RbBi₂PRh₅ [C2/m, #12] by ML-r2SCAN -> interconnect figure of merit ρλ 25.3 ×10⁻¹⁶ Ω m²
Hf₂PdS₄ [Fd3̄m, #227] by ML-r2SCAN -> interconnect figure of merit ρλ 287 ×10⁻¹⁶ Ω m²
Au₉Pd₇SnSc₃Mg₃ [C2/c, #15] by ML-r2SCAN -> interconnect figure of merit ρλ 18.6 ×10⁻¹⁶ Ω m²
In₂ZnAg [R3̄m, #166] by ML-r2SCAN -> interconnect figure of merit ρλ 10.0 ×10⁻¹⁶ Ω m²